Surrogate-model predictions

formula & method & remark & result \\
\hline
P63mc CdBr2(0001) [4H polytype] on I-42d CuGaSe2(101) & ML-estimated r2SCAN+rVV10 & - & ideal work of separation (W$_{sep}$) 0.19 J/m² \\
I4/mmm TaNi2(001) on I41/a BaAu2O4(101) & ML-estimated r2SCAN+rVV10 & this method failed a lab check: work of separation & ideal work of separation (W$_{sep}$) 2.35 J/m² \\
R-3c Al2O3(0001) on P63/mmc SrIn2P2(0001) & ML-estimated r2SCAN+rVV10 & - & ideal work of separation (W$_{sep}$) 1.02 J/m² \\
LiTa$_3$O$_8$(110)/Bi$_4$Si$_3$O$_{12}$(110) & ML-estimated r2SCAN+rVV10 & - & ideal work of separation (W$_{sep}$) 0.66 J/m² \\
Pm-3m Ti3AlN(110) on Pm-3m PaIr3(110) & ML-estimated r2SCAN+rVV10 & - & ideal work of separation (W$_{sep}$) 7 J/m² \\
rhombohedral LiCoO2(10-14) grown on spinel Co3O4(100) & ML-estimated r2SCAN+rVV10 & - & ideal work of separation (W$_{sep}$) 2.16 J/m² \\
CuInS$_2$(101)/AlAs(110) & ML-estimated r2SCAN+rVV10 & - & ideal work of separation (W$_{sep}$) 0.93 J/m² \\
Fm-3m Rh(111) on Cmcm LaRh(111) & ML-estimated r2SCAN+rVV10 & - & ideal work of separation (W$_{sep}$) 3.51 J/m² \\
SiTe$_2$(0001)/TlCl(110) & ML-estimated r2SCAN+rVV10 & this method failed a lab check: work of separation & ideal work of separation (W$_{sep}$) 0.3 J/m² \\
AgMg(110)/TiAl-terminated Ti$_3$AlC(001) interface & ML-estimated r2SCAN+rVV10 & this method has passed no lab check, and failed one on pairs that react & separation work 2.09 J/m² \\
Ba$_3$SnO(100)/TaB$_2$(0001) & ML-estimated r2SCAN+rVV10 & - & ideal work of separation (W$_{sep}$) 2.36 J/m² \\
Cu(111)/MoC(11$\bar{2}$0) & ML-estimated r2SCAN+rVV10 & - & ideal work of separation (W$_{sep}$) 3.37 J/m² \\